Surrogate-model predictions

Within ML-r²SCAN+rVV10, Cu2GeTe3 (121) [Imm2] grown on V8N (100) [P4_2/mnm] is found to have an ideal work of separation of 3.1 J/m2.

C (100) [Fd-3m] grown on GaF3 (01-12) [R-3c] was studied in ML-r²SCAN+rVV10, where its ideal work of separation equals 0.6 J/m2.

Within ML-r²SCAN+rVV10, Nd2O2Se (01-11) [P-3m1] grown on TlCl (100) [Pm-3m] is found to have an ideal work of separation of 0.32 J/m2.

Within ML-r²SCAN+rVV10, LaP (100) [Fm-3m] grown on BeF2 (01-11) [P3_121] is found to have an ideal work of separation of 0.92 J/m2.

Al (111) [Fm-3m] grown on Ag3AsSe3 (11-20) [R3c] was studied in ML-r²SCAN+rVV10 (remark: this method failed a lab check: work of separation), where its ideal work of separation equals 1.19 J/m2.

Within ML-r²SCAN+rVV10, TaRu (110) [P4/mmm] grown on Ti3O (0001) [P-31c] is found to have an ideal work of separation of 4.92 J/m2.

ZrC (100) [Fm-3m] grown on HfS3 (001) [P2_1/m] was studied in ML-r²SCAN+rVV10 (remark: this method failed a lab check: work of separation), where its ideal work of separation equals 0.48 J/m2.

Fm-3m Co(111) on Pm-3m BaSnO3(110) was studied in ML-r²SCAN+rVV10 (remark: this method failed a lab check: work of separation), where its ideal work of separation equals 2.16 J/m2.

Within ML-r²SCAN+rVV10, Pm-3m FeNi3(110) on P4/mmm CuAu(110) is found to have an ideal work of separation of 3.22 J/m2.

Within ML-r²SCAN+rVV10, LiAlO2 (100) with an Al3Sc (111) overlayer (remark: this method failed a lab check: a work of adhesion's change between two substrates) is found to have an ideal work of separation of 0.78 J/m2.

Within ML-r²SCAN+rVV10, P6/mmm SrAg5(10-10) on Fm-3m CoO(100) (remark: this method failed a lab check: work of separation) is found to have an ideal work of separation of 0.92 J/m2.

Within ML-r²SCAN+rVV10, Co2Al9 (001) [P2_1/c] grown on NbAs (101) [I4_1md] is found to have an ideal work of separation of 2.85 J/m2.

CaMoO4 (112) [I4_1/a] grown on RbLuO2 (10-14) [R-3m] was studied in ML-r²SCAN+rVV10, where its ideal work of separation equals 0.87 J/m2.

Pm-3m PbTiO3(100) on Pa-3 RuS2(100) was studied in ML-r²SCAN+rVV10, where its ideal work of separation equals 1.09 J/m2.

Within ML-r²SCAN+rVV10, Ti3AlC (111) [Pm-3m] grown on TiSi2 (010) [Cmcm] is found to have an ideal work of separation of 4.3 J/m2.

P63/mmc Ti(0001) on Fm-3m PbSe(100) was studied in ML-r²SCAN+rVV10 (remark: this method failed a lab check: work of separation), where its ideal work of separation equals 2.67 J/m2.

Pnma YCuS2(001) on I41/a SrZnF4(112) was studied in ML-r²SCAN+rVV10, where its ideal work of separation equals 0.63 J/m2.

Within ML-r²SCAN+rVV10, Co (10-11) [P6_3/mmc] grown on NiSi2 (111) [Fm-3m] is found to have an ideal work of separation of 3.49 J/m2.

Within ML-r²SCAN+rVV10, PbWO4 (101) with a Hf (0001) overlayer (remark: this method failed a lab check: a work of adhesion's change between two substrates) is found to have an ideal work of separation of 1.74 J/m2.

Pm-3m ZrRh3(100) on Im-3m Nb(110) was studied in ML-r²SCAN+rVV10, where its ideal work of separation equals 5.73 J/m2.

Within ML-r²SCAN+rVV10, SrMg (100) [Pm-3m] grown on LiPd (0001) [P-6m2] is found to have an ideal work of separation of 2.56 J/m2.

Within ML-r²SCAN+rVV10, LaPO4 (010) with a RuAl (110) overlayer (remark: this method failed a lab check: a work of adhesion's change between two substrates) is found to have an ideal work of separation of 0.71 J/m2.

R-3m Ba3Nb2O8(01-12) on Cmc21 Sr2Nb2O7(010) was studied in ML-r²SCAN+rVV10, where its ideal work of separation equals 1.08 J/m2.

Within ML-r²SCAN+rVV10, Pm-3m HfIr3(111) on R-3 La4Ti3O12(01-12) (remark: this method failed a lab check: work of separation) is found to have an ideal work of separation of 1.88 J/m2.

Within ML-r²SCAN+rVV10, GaN (111)B [F-43m] grown on B6As (0001) [R-3m] is found to have an ideal work of separation of 5.34 J/m2.

Fm-3m TiC(100) on Pm-3m PbTiO3(100) was studied in ML-r²SCAN+rVV10 (remark: this method failed a lab check: work of separation), where its ideal work of separation equals 1.44 J/m2.

CaCN2 (11-20) [R-3m] grown on MgB7 (001) [Imma] was studied in ML-r²SCAN+rVV10, where its ideal work of separation equals 1.27 J/m2.

Re (0001) [P6_3/mmc] grown on ScAl3 (111) [Pm-3m] was studied in ML-r²SCAN+rVV10, where its ideal work of separation equals 3.99 J/m2.

Mo2GaC (0001) [P6_3/mmc] grown on GeSb2Te4 (0001) [R-3m] was studied in ML-r²SCAN+rVV10 (remark: this method failed a lab check: work of separation), where its ideal work of separation equals 2.19 J/m2.

Pd2Si (10-10) [P-62m] grown on Bi (01-12) [R-3m] was studied in ML-r²SCAN+rVV10, where its ideal work of separation equals 1.59 J/m2.

CoAsS (010) [Pca2_1] grown on BiOCl (001) [P4/nmm] was studied in ML-r²SCAN+rVV10, where its ideal work of separation equals 0.64 J/m2.

LaOS (201) [Cmce] grown on As2SO6 (001) [P2_12_12] was studied in ML-r²SCAN+rVV10, where its ideal work of separation equals 0.49 J/m2.